Learned estimates of DFT results for materials that may not exist.

Al(111) on C(001) (diamond structure) by ML-r2SCAN+rVV10 (remark: this method failed a lab check) → separation work 3.1 J/m2
Ra2CoTaO6 (Fm-3m) by ML-DFT (r2SCAN) → formation energy per atom -2.7 eV atom⁻¹
AgTaO3/KTa0.25Sb0.75O3 on BaTiO3(001) by an ML model of a dielectric-dependent hybrid + spin-orbit coupling (remark: this method failed a lab check) → E$_{c}$(KTa$_{0.25}$Sb$_{0.75}$O$_{3}$) - E$_{c}$(AgTaO$_{3}$) -1.2 eV
a-Si$_{24.1}$Al$_{4.8}$La$_{3.4}$P$_{2.1}$O$_{65.6}$ by ML-r2SCAN with HSE06's shift (remark: a learned potential made the glass; this method failed a lab check) → estimated E$_{g}$ (Tauc) 6.8 eV
cubic PbSe (100) with a monoclinic Pt$_{3}$Si (11-1) overlayer, lattice match 2 by ML-r2SCAN+rVV10 (remark: this method failed a lab check) → ideal work of separation (W$_{sep}$) 1.3 J/m2
Tl2InTaS5 (C2/m) by ML-DFT (r2SCAN) (remark: without LO-TO splitting) → top zone-centre optical mode 375 1/cm
rhombohedral ScKO$_{2}$ (R-3m, no. 166) by ML-hybrid DFT (HSE06) → ion-clamped dielectric constant 3.4
tetragonal V$_{2}$GdRbK$_{2}$O$_{8}$ (I4mm, no. 107) by ML-DFT (r2SCAN) → average electron effective mass 1.9 m0
AlB amorphous alloy (atomic ratio Al:B = 69:31) by ML-DFT (r2SCAN) (remark: a learned potential made the glass) → ΔE$_{f}$ 0.0 eV atom⁻¹
hexagonal Co$_{2}$Ga$_{4}$Al$_{6}$Hf$_{3}$Y$_{3}$ (P-62m, no. 189) by ML-DFT (r2SCAN) → bulk modulus K 109 GPa
tetragonal SrNb$_{4}$O$_{6}$ (001)/cubic CaTe (100) Schottky contact by ML-r2SCAN+rVV10 with HSE06 band edges (remark: this method failed a lab check) → n-type barrier height 1.0 eV
a-SiO$_{2}$/a-HfO$_{2}$ interface with Sr–Ge oxide interlayer (cation ratio 50:50) by ML-DFT (r2SCAN) (remark: a learned potential made the glass; this method failed a lab check; the HfO2 is largely crystalline) → V$_{th}$ shift -0.64 V